Surrogate-model predictions

rutile SnO2 (P42/mnm), Zn on Sn's site next to interstitial C; ML-HSE06 hybrid DFT; binding energy (positive if they attract) (Fermi level at the valence band's top): 2.2 eV
polar orthorhombic hafnium oxide (Pca21, no. 29), (Be_Hf + Cr_i) complex; surrogate HSE06 hybrid DFT; binding energy (positive if they attract) (Be_Hf(-1) + Cr_i(+3) → Be_Hf–Cr_i(+2)): 3.43 eV
bixbyite indium oxide (Ia-3, no. 206), (Se_O + O_i) complex; surrogate HSE06 hybrid DFT; binding energy (positive if they attract) (Fermi level at mid-gap): 1.59 eV
wurtzite ZnO (P63mc), Ni on Zn's site next to Sn on Zn's site; ML-predicted HSE06 hybrid DFT; binding energy (positive if they attract) (Fermi level at mid-gap): 0 eV
4H-silicon carbide, (B_C + Ca_Si) complex; ML-estimated HSE06 hybrid DFT; binding energy (positive if they attract) (B_C(0) + Ca_Si(0) → B_C–Ca_Si(0)): 1.76 eV
hexagonal germanium dioxide, (S_O + Si_Ge) complex; ML-predicted HSE06 hybrid DFT; binding energy (positive if they attract) (between neutral defects): -0.41 eV
monoclinic ZrO2 (P21/c), F on O's site next to interstitial Cu; ML-HSE06 hybrid DFT; binding energy (positive if they attract) (F_O(0) + Cu_i(-1) + e⁻ → F_O–Cu_i(-2)): 0.5 eV
low quartz (silica), (Be_Si + Sb_Si) complex; estimated HSE06 hybrid DFT; binding energy (positive if they attract) (Be_Si(-1) + Sb_Si(+1) → Be_Si–Sb_Si(0)): 1.54 eV
diamond cubic silicon (Fd-3m, no. 227), (As_Si + Ge_Si) complex; ML-estimated HSE06 hybrid DFT; binding energy (positive if they attract) (between neutral defects): -0.01 eV
diamond-cubic Ge (Fd-3m), Si on Ge's site next to interstitial Cu; ML-HSE06 hybrid DFT; binding energy (positive if they attract) (between neutral defects): 0.04 eV
CuAu-I ordered InGaAs2 (P-4m2), Ca on Ga's site next to interstitial Li, an ordered alloy; ML-HSE06 hybrid DFT; binding energy (positive if they attract) (Fermi level at mid-gap): 0.43 eV
monoclinic gallium oxide, (Mg_Ga + Mo_Ga) complex; ML-estimated HSE06 hybrid DFT; binding energy (positive if they attract) (Mg_Ga(-1) + Mo_Ga(+2) → Mg_Ga–Mo_Ga(+1)): 0.87 eV
ordered Hf0.5Zr0.5O2 (Pc, no. 7), (Ge_Zr + In_Hf) complex, ordered alloy phase; ML-predicted HSE06 hybrid DFT; binding energy (positive if they attract) (Ge_Zr(-2) + In_Hf(-1) → Ge_Zr–In_Hf(-3)): -0.09 eV
hexagonal La2O3 (P-3m1), B on La's site next to F on O's site; ML-estimated HSE06 hybrid DFT; binding energy (positive if they attract) (between neutral defects): 0.8 eV
wurtzite GaN (P63mc), Si on Ga's site next to interstitial O; ML-HSE06 hybrid DFT; binding energy (positive if they attract) (Si_Ga(+1) + O_i(0) → Si_Ga–O_i(+1)): 0.29 eV
zirconium silicate (ZrSiO4) (I41/amd, no. 141), (N_O + Ni_i) complex; ML-estimated HSE06 hybrid DFT; binding energy (positive if they attract) (N_O(+1) + Ni_i(+2) → N_O–Ni_i(+3)): 0.32 eV
sphalerite zinc selenide, (Hf_Zn + Li_i) complex; estimated HSE06 hybrid DFT; binding energy (positive if they attract) (Fermi level at the valence band's top): -0.73 eV
wurtzite aluminum nitride, (B_Al + Li_i) complex; surrogate HSE06 hybrid DFT; binding energy (positive if they attract) (B_Al(0) + Li_i(+1) → B_Al–Li_i(+1)): 0.49 eV
zinc-blende Si0.5Ge0.5, (B_Si + S_Ge) complex, ordered alloy phase; estimated HSE06 hybrid DFT; binding energy (positive if they attract) (B_Si(-1) + S_Ge(0) → B_Si–S_Ge(-1)): 0.3 eV
2H-molybdenum disulfide (P63/mmc, no. 194), (Li_Mo + N_S) complex; estimated HSE06 hybrid DFT; binding energy (positive if they attract) (Li_Mo(-1) + N_S(-1) → Li_Mo–N_S(-2)): 0.12 eV
ceria (CeO2) (Fm-3m), Cl on O's site next to Sb on Ce's site; ML-predicted HSE06 hybrid DFT; binding energy (positive if they attract) (Cl_O(+1) + Sb_Ce(-1) → Cl_O–Sb_Ce(0)): 0.65 eV
α-Al2O3 (R-3c), Ge on Al's site next to P on O's site; ML-HSE06 hybrid DFT; binding energy (positive if they attract) (Ge_Al(+1) + P_O(+3) → Ge_Al–P_O(+4)): -0.57 eV
zinc-blende InP (F-43m), Sb on In's site next to Se on P's site; ML-HSE06 hybrid DFT; binding energy (positive if they attract) (Fermi level at the conduction band's bottom): 0.03 eV
wurtzite BeO (P63mc), Fe on Be's site next to a vacancy of Be; ML-HSE06 hybrid DFT; binding energy (positive if they attract) (Fe_Be(+1) + v_Be(0) → Fe_Be–v_Be(+1)): 0.9 eV